{"compound": "silver(001)–vanadium nitride (001) (rock salt type) interface", "method": "ML-r²SCAN+rVV10", "remark": "this method failed a lab check", "work of separation [J/m²]": 1.3}
{"compound": "Co15Os3W14", "space_group": "Pm", "method": "ML-r²SCAN", "formation energy [eV/atom]": 0.1}
{"compound": "Cr2CdSe3S", "space_group": "Imm2", "system": "neutral S monovacancy, sulfur-rich environment", "method": "ML-HSE06", "formation energy [eV]": 3.0}
{"compound": "CoCaBaF6", "space_group": "Cccm", "method": "ML-r²SCAN+U", "electron effective mass [m_e]": 39}
{"compound": "sodium indate (NaInO2)", "space_group": "Pna21", "method": "ML-r²SCAN", "shear modulus [GPa]": 21}
{"compound": "Ac2SrO4", "space_group": "Imm2", "method": "ML-r²SCAN", "static dielectric constant": 23}
{"compound": "In0.1875Ga0.8125P/AlAs on GaAs(001)", "method": "ML-HSE06 + spin-orbit coupling", "remark": "this method failed a lab check", "hole barrier from the first layer into the second [eV]": 0.2}
{"compound": "Al0.375Ga0.625As/Al0.125Ga0.875As0.1875Sb0.8125 on In0.77Ga0.23P(110)", "method": "ML-HSE06 + spin-orbit coupling", "remark": "this method failed a lab check", "hole barrier from the first layer into the second [eV]": -1.0}
{"compound": "dirubidium tungstate (Rb2WO4)", "space_group": "Pnma", "method": "ML-r²SCAN", "electronic permittivity by r2SCAN": 2.6}
{"compound": "BaCa(SeO3)2", "space_group": "P21/c", "system": "(001) surface", "method": "ML-r²SCAN+rVV10", "ionization potential [eV]": 5.9}
{"compound": "TlRh6FeH2", "space_group": "P4/mmm", "method": "ML-PBEsol", "bulk modulus [GPa]": 227}
{"compound": "Bi3Ag2Y4Rb3As2O20", "space_group": "R3", "method": "ML-r²SCAN", "remark": "without LO-TO splitting", "highest zone-center phonon [cm-1]": 749}